{"compound": "orthorhombic Zn2SnO4(100) [spinel (110)]/cuprite Cu2O(110)", "method": "ML-r2SCAN+rVV10 with HSE06 band edges", "conduction offset (film less substrate) [eV]": -0.85}